Estimated by a model fitted to DFT

According to estimated r2SCAN+rVV10, GaSe (0001) [P6₃/mmc] on HgCdTe₂ (112) [zincblende (110)] has a work of separation of 0.2 J m-2.